CrTa2B6 in P6/mmm
functional: ML-r2SCAN
mean linear CTE at 300 K: 6.1 ppm/°C

Ti4Al3Ge6Ir7C2 in P21/m
functional: ML-r2SCAN
mean linear CTE at 300 K: 7.5 ppm/°C

W4Mo2Hf3C4N8 in I4/mmm
functional: ML-r2SCAN, quasi-harmonic to first order
average linear CTE at 300 K (r2SCAN): 4.6 ppm/°C

Pd6Mo3Ta2Li4 in R-3m
functional: ML-r2SCAN, quasi-harmonic to first order
average linear CTE at 300 K (r2SCAN): 11.0 ppm/°C

nickel(II) selenide in Fm-3m
functional: ML-r2SCAN, quasi-harmonic to first order
average linear CTE at 300 K (r2SCAN): 12.7 ppm/°C

CoInSr in P-6m2
functional: ML-r2SCAN
mean linear CTE at 300 K: 15.1 ppm/°C

tellurium(VI) oxide in P31m
functional: ML-r2SCAN
mean linear CTE at 300 K: 7.8 ppm/°C

Bi16S7 in I-43m
functional: ML-r2SCAN
mean linear CTE at 300 K: 14.9 ppm/°C

Hf2AlV2Se4S4 in P2
functional: ML-r2SCAN, quasi-harmonic to first order
average linear CTE at 300 K (r2SCAN): 9.1 ppm/°C

NiTa2B2 in Immm
functional: ML-r2SCAN, quasi-harmonic to first order
average linear CTE at 300 K (r2SCAN): 5.8 ppm/°C

GaRhMn in P3m1
functional: ML-r2SCAN, quasi-harmonic to first order
average linear CTE at 300 K (r2SCAN): 12.8 ppm/°C

Au3Fe in Pm-3m
functional: ML-r2SCAN, quasi-harmonic to first order
average linear CTE at 300 K (r2SCAN): 17.3 ppm/°C

CaNaAsO4 in Pnma
functional: ML-r2SCAN, quasi-harmonic to first order
average linear CTE at 300 K (r2SCAN): 13.4 ppm/°C

manganese metal in Fm-3m
functional: ML-r2SCAN
mean linear CTE at 300 K: 16.0 ppm/°C

Th2SnSi3 in Pmma
functional: ML-r2SCAN, quasi-harmonic to first order
average linear CTE at 300 K (r2SCAN): 11.0 ppm/°C

ScAuGe in P63mc
functional: ML-r2SCAN, quasi-harmonic to first order
average linear CTE at 300 K (r2SCAN): 12.8 ppm/°C

OsFeV2Ge in R3m
functional: ML-r2SCAN, quasi-harmonic to first order
average linear CTE at 300 K (r2SCAN): 7.6 ppm/°C

GaNaGe in P4/nmm
functional: ML-r2SCAN
mean linear CTE at 300 K: 23.3 ppm/°C

palladium(II) sulfide in P4/nmm
functional: ML-r2SCAN+rVV10
mean linear CTE at 300 K: 6.4 ppm/°C

Mn3LaB2 in P6/mmm
functional: ML-r2SCAN
mean linear CTE at 300 K: 11.8 ppm/°C

ZnBe2Ba2Te9 in Pccm
functional: ML-r2SCAN, quasi-harmonic to first order
average linear CTE at 300 K (r2SCAN): 17.1 ppm/°C

Co10Ge3Pd6Pt6 in I4/mmm
functional: ML-r2SCAN, quasi-harmonic to first order
average linear CTE at 300 K (r2SCAN): 12.2 ppm/°C

YSi5 in Pbcm
functional: ML-r2SCAN, quasi-harmonic to first order
average linear CTE at 300 K (r2SCAN): 9.5 ppm/°C

Sn4Fe in Ccce
functional: ML-r2SCAN
mean linear CTE at 300 K: 17.6 ppm/°C

Na5Tb4Se4O16F in I-4
functional: ML-r2SCAN, quasi-harmonic to first order
average linear CTE at 300 K (r2SCAN): 15.7 ppm/°C

Ca6PuO8 in Fm-3m
functional: ML-r2SCAN, quasi-harmonic to first order
average linear CTE at 300 K (r2SCAN): 11.5 ppm/°C

Cd3AlNa3As2P2 in P2/m
functional: ML-r2SCAN+rVV10
mean linear CTE at 300 K: 18.0 ppm/°C

ZnMg2O3 in Immm
functional: ML-r2SCAN
mean linear CTE at 300 K: 11.3 ppm/°C

FeNa2S2 in Ibam
functional: ML-r2SCAN+rVV10, quasi-harmonic to first order
average linear CTE at 300 K (r2SCAN): 22.3 ppm/°C

Ca2Th3O8 in Pmn21
functional: ML-r2SCAN, quasi-harmonic to first order
average linear CTE at 300 K (r2SCAN): 10.1 ppm/°C

ZnTi14Sc4Hf12N34 in P4mm
functional: ML-r2SCAN, quasi-harmonic to first order
average linear CTE at 300 K (r2SCAN): 7.4 ppm/°C

Cu7CaAs2PSe10 in P212121
functional: ML-r2SCAN
mean linear CTE at 300 K: 13.9 ppm/°C